At the ML-r2SCAN level, Ta3FeAl8 in P3m1 shows a largest sphere-integrated spin magnetic moment of 2.00 μB.
According to ML-r2SCAN+U, Ni3 O5 Sn1 in Pca2_1 has a largest sphere-integrated spin magnetic moment of 1.73 μB.
At the ML-r2SCAN level, C3 Fe4 Mn2 Sn2 Tc3 in P4mm shows a largest sphere-integrated spin magnetic moment of 2.94 μB.
At the ML-r2SCAN level, MnIn6Ga3Ag3 in P21/c shows a largest sphere-integrated spin magnetic moment of 3.76 μB.
According to ML-r2SCAN, Cr1 Rh3 Si2 in Cmmm has a largest sphere-integrated spin magnetic moment of 3.10 μB.
At the ML-r2SCAN level, Mn3 Zn2 in R-3m shows a largest sphere-integrated spin magnetic moment of 3.73 μB.
At the ML-r2SCAN+U level, Cs4 F24 Fe2 La3 Li1 Rb4 in R-3m shows a largest sphere-integrated spin magnetic moment of 4.13 μB.
At the ML-r2SCAN level, LaYRu2Ge4 in Pm shows a largest sphere-integrated spin magnetic moment of 0.24 μB.
According to ML-r2SCAN, Fe2 Si13 in P-1 has a largest sphere-integrated spin magnetic moment of 0.77 μB.
At the ML-r2SCAN+U level, Al1 Cu2 O7 Sr2 Tl1 in Ima2 shows a largest sphere-integrated spin magnetic moment of 0.60 μB.
According to ML-r2SCAN, Gd2 O11 Te4 in C2/c has a largest sphere-integrated spin magnetic moment of 6.95 μB.
At the ML-r2SCAN level, Al2 Fe1 Hf2 Ir1 Ni2 in R-3m shows a largest sphere-integrated spin magnetic moment of 1.64 μB.
At the ML-r2SCAN level, Be1 Mn1 Sc1 in I2_12_12_1 shows a largest sphere-integrated spin magnetic moment of 3.34 μB.
According to ML-r2SCAN, Au1 Fe1 Ga1 Mg1 Ru1 in P-6m2 has a largest sphere-integrated spin magnetic moment of 3.00 μB.
According to ML-r2SCAN, Co2 Ni1 V1 in P4/mmm has a largest sphere-integrated spin magnetic moment of 1.18 μB.
According to ML-r2SCAN+rVV10, Rb2Li2UO4 in C2/m has a largest sphere-integrated spin magnetic moment of 1.44 μB.
According to ML-r2SCAN, Cr3 Mn3 Sn2 in C2 has a largest sphere-integrated spin magnetic moment of 3.80 μB.
At the ML-r2SCAN level, RhHfMn4 in F-43m shows a largest sphere-integrated spin magnetic moment of 3.37 μB.
According to ML-r2SCAN, Y-124 (Y124) has a largest sphere-integrated spin magnetic moment of 0.48 μB.
At the ML-r2SCAN level, Ce1 Si2 V1 in Pnma shows a largest sphere-integrated spin magnetic moment of 1.07 μB.
At the ML-r2SCAN level, Mn2AlZn4Ga4Co5 in Cm shows a largest sphere-integrated spin magnetic moment of 3.45 μB.
At the ML-r2SCAN level, C3 Mn2 O6 in C2/c shows a largest sphere-integrated spin magnetic moment of 4.26 μB.
According to ML-r2SCAN+U, Zn2NiSO6 in P21/c has a largest sphere-integrated spin magnetic moment of 1.69 μB.
At the ML-r2SCAN level, Al23 Ce4 Ni6 in C2/m shows a largest sphere-integrated spin magnetic moment of 0.91 μB.